Estimated by a model fitted to DFT

At the surrogate HSE06 level, a single Ga atom replacing Si directly beside Sr occupying one Si site in α-quartz SiO2 in P3221 (remark: shallow levels aren't counted) shows a transition level above valence band (-2/-3) of 4.76 eV.

According to ML-HSE06, the nearest-neighbour pair of the H interstitial and one C atom in an interstitial position in polar orthorhombic HfO2 (remark: shallow levels aren't counted) has a ε(+1/-1) above the valence band maximum of 3.37 eV.

According to estimated HSE06, a nearest-neighbor pair of an O interstitial and Sb replacing an Al atom in cubic AlAs (remark: shallow levels aren't counted) has a transition level above valence band (+1/0) of 1.28 eV.

At the surrogate HSE06 level, As on the Zr site paired with Ga in place of one Zr atom in baddeleyite (ZrO2) (remark: shallow levels aren't counted) shows a -2/-4 level relative to the VBM of 4.72 eV.

At the estimated HSE06 hybrid DFT level, vanadium at an interstitial site paired with zirconium incorporated on the indium sublattice in InP (remark: shallow levels aren't counted) shows a trap level E_t − E_v (+3/+4) of 0 eV.

According to ML-estimated HSE06, substitutional Br on the Sb sublattice paired with Si substituting for Sb in zinc-blende GaSb (remark: shallow levels aren't counted) has a (+1/0) level measured from the valence band maximum of 0.55 eV.

According to ML-estimated HSE06, the La-on-Y substitution in the first coordination shell of an empty O lattice site in bixbyite Y2O3 (remark: shallow levels aren't counted) has a ε(+2/+1) − E_V of 3.06 eV.

At the surrogate HSE06 level, Be on Ge's site next to interstitial N in quartz-type GeO2 (remark: shallow levels aren't counted) shows a thermodynamic +2/+1 level above the valence band of 0.89 eV.

At the estimated HSE06 level, one Cu atom in an interstitial position and one Zn atom in place of a host In atom on neighbouring sites in bixbyite In2O3 (remark: shallow levels aren't counted) shows a position of the +2/+1 level above the VBM of 0.78 eV.

At the ML-predicted HSE06 level, a complex of O substituting for S and a V_S vacancy in zinc-blende ZnS (remark: shallow levels aren't counted) shows a E(+2/0) − E_VBM of 1.58 eV.

According to surrogate HSE06, the P-on-Si substitution paired with Fe at an interstitial site at nearest-neighbour distance in diamond cubic Si (remark: shallow levels aren't counted) has a transition level above valence band (+2/+1) of 0.28 eV.

According to ML-predicted HSE06, the Se_O-Si_O complex in HfZrO4 in Pc (an ordered alloy) (remark: shallow levels aren't counted) has a (0/-2) level measured from the valence band maximum of 3.74 eV.

At the surrogate HSE06 level, one Cr atom in an interstitial position paired with Sn substituting for La at nearest-neighbour distance in hexagonal La2O3 (remark: shallow levels aren't counted) shows a transition level for +4/+3 relative to the VBM of 1.76 eV.

According to ML-HSE06, Sc at a Sn site next to a Zn_Sn substitution in rutile SnO2 in P42/mnm (remark: shallow levels aren't counted) has a 0/-1 level, VBM-referenced of 1.14 eV.

At the surrogate HSE06 level, Ge at a site normally held by Zr and the Al_Zr substitutional defect on neighbouring sites in zircon, ZrSiO4 (remark: shallow levels aren't counted) shows a transition level above valence band (+2/+1) of 0.06 eV.

At the ML-predicted HSE06 level, the B_Zn-Re_Zn complex in B4 ZnO (remark: shallow levels aren't counted) shows a ε(+3/+2) referenced to the valence band edge of 1.6 eV.

At the ML-HSE06 level, Ge on Al's site next to Ti on Al's site in θ-Al2O3 (remark: shallow levels aren't counted) shows a -1/-2 thermodynamic level (from VBM) of 6.25 eV.

According to surrogate HSE06, a vacancy of N next to interstitial Li in wurtzite GaN (remark: shallow levels aren't counted) has a transition level above valence band (+2/+1) of 2.38 eV.

According to surrogate HSE06, a complex of Mn at an interstitial site and an empty Si lattice site at nearest-neighbour separation in sinoite (Si2N2O) (remark: shallow levels aren't counted) has a thermodynamic charge transition level (+1/0) from the valence band of 2.41 eV.

According to estimated HSE06, a complex of the Ti_Si substitutional defect and Li at an interstitial site at nearest-neighbour separation in 4H-SiC (remark: shallow levels aren't counted) has a transition level above valence band (+1/0) of 2.36 eV.

At the ML-estimated HSE06 level, a single Li atom replacing Cu next to F on the O sublattice in cuprite Cu2O (remark: shallow levels aren't counted) shows a location of ε(0/-1) above the valence band edge of 1.11 eV.

According to surrogate HSE06, the P_C substitutional defect as a nearest neighbour of a single Cl interstitial in C in Fd-3m (remark: shallow levels aren't counted) has a +2/+1 thermodynamic level (from VBM) of 1.68 eV.

At the ML-estimated HSE06 level, Mg replacing a Ga atom paired with an extra, interstitial F atom in zinc-blende GaAs (remark: shallow levels aren't counted) shows a 0/-2 level relative to the VBM of 0.57 eV.

According to ML-estimated HSE06, Si substituting for Ti as a nearest neighbour of substitutional Mn on the Ti site in anatase TiO2 (remark: shallow levels aren't counted) has a position of the 0/-1 level above the VBM of 2.35 eV.

According to ML-estimated HSE06, lithium substituting for titanium paired with silicon on the titanium site in tetragonal SrTiO3 in I4/mcm (remark: shallow levels aren't counted) has a -1/-3 level relative to the VBM of 1.14 eV.

According to surrogate HSE06, Zn at a Ga site next to a F atom at an interstitial site in zinc-blende GaP (remark: shallow levels aren't counted) has a 0/-2 thermodynamic level (from VBM) of 0.88 eV.

At the ML-HSE06 level, Al on the Si site next to a Zr_Hf substitution in HfSiO4 in I41/amd (remark: shallow levels aren't counted) shows a transition level above valence band (0/-1) of 0.65 eV.

At the estimated HSE06 level, the 1NN complex of the Ti-on-W substitution with a single K interstitial in 2H-WSe2 in P63/mmc (remark: shallow levels aren't counted) shows a thermodynamic 0/-1 level above the valence band of 0.31 eV.

At the surrogate HSE06 level, In on the Mo sublattice immediately neighbouring Ag on the Mo sublattice in bulk 2H-MoS2 (remark: shallow levels aren't counted) shows a (0/-1) level measured from the valence band maximum of 0.1 eV.

At the ML-predicted HSE06 level, a complex of As substituting for N and Ca substituting for B in h-BN (remark: shallow levels aren't counted) shows a (+3/+2) level measured from the valence band maximum of 0.67 eV.

At the ML-HSE06 level, Mo on the La site paired with Ta on the Al site in rhombohedral LaAlO3 (remark: shallow levels aren't counted) shows a +4/+3 ionization level above the VBM of 2.09 eV.

According to estimated HSE06, an interstitial H atom and the N_Al substitutional defect on neighbouring sites in wurtzite AlN in P63mc (remark: shallow levels aren't counted) has a transition level above valence band (-1/-2) of 4.05 eV.